Estimates from a network trained on simulations for known or invented materials:

Formula	Symmetry	System	Theory	Remark	Result
C10H8Cl2F2OSeV	P-1	-	ML-r2SCAN+rVV10	-	electron band mass 11 m0
GaAlAs2 (gallium aluminum arsenide)	R3m	arsenic on the gallium site (AsGa)	ML-DD-RSH-CAM	further charges may be stable	donor level (+1/0) above Ev 1.1 eV
LaLuO3/PbZr0.75Ti0.25O3 on KTaO3(001)	-	-	an ML model of a dielectric-dependent hybrid + SOC	this method failed a lab check	Ec(second layer) - Ec(first layer) -3.0 eV
AlAsSb (Sb content 43.75%)/Al0.125Ga0.875As0.8125Sb0.1875 interface, pseudomorphic on GaAs0.625Sb0.375(001)	-	-	ML-HSE06 + SOC	this method failed a lab check	Ev(first layer) - Ev(second layer) -0.2 eV
Ta3Sb on GaN(000-1)	-	-	ML-r²SCAN	-	interfacial energy γ 0.5 J/m^2
P-3m1 SnSe2(0001) on Fm-3m MgS(100), fit 2	-	-	ML-r2SCAN+rVV10 with HSE06 band edges	-	Ev(film) - Ev(substrate) -0.4 eV
PtSe2	Pbca	(011) surface, from the bulk band edges	ML-r2SCAN+rVV10	-	ionization energy 5.4 eV
Zr2V5CdC5 (zirconium vanadium cadmium carbide)	I-4	-	ML-r²SCAN	-	ρ(300 K) 58 μΩ cm
Na2LiGaF6 (sodium lithium gallium fluoride)	P21/c	-	ML-r2SCAN+rVV10	-	B0 65 GPa
BGaO3	C2/c	neutral vacancy on the gallium sublattice (VGa), Ga-rich conditions	ML-r²SCAN	-	formation enthalpy 9.7 eV
C5H11CoNO7S	P21	(10-2)-oriented surface	ML-r2SCAN+rVV10	-	surface energy σ 0.3 J/m^2
a-Se67As25Ge8	-	-	ML-r2SCAN+rVV10	a learned potential made the glass	gravimetric density 4.3 g cm⁻³